| Crystal | Symmetry | Method | Electronic part of the relative permittivity (ε_el) |
|---|---|---|---|
| monoclinic YHf3Co3Bi4Pt | P2_1/c, No. 14 | ML-r2SCAN | 21.6 |
| monoclinic AgHgBr3 | Cm, No. 8 | ML-r2SCAN and r2SCAN+rVV10 | 4.57 |